Estimates for ideal, clean interfaces

orthorhombic InBr (110) on cubic AlAs (110) was studied in ML-estimated r2SCAN+rVV10, where its work of separation W_sep equals 0.6 J m-2.

Within ML-estimated r2SCAN+rVV10, P4/mmm FePd(001) on P42/nmc Nb4O5(100) is found to have a work of separation W_sep of 3.92 J m-2.

trigonal BaZnO2 (01-12) on tetragonal Ba2ZrO4 (001) was studied in ML-estimated r2SCAN+rVV10, where its work of separation W_sep equals 0.79 J m-2.

I4/mcm CuAl2(211) on Fm-3m Pt(111) was studied in ML-estimated r2SCAN+rVV10, where its work of separation W_sep equals 4.58 J m-2.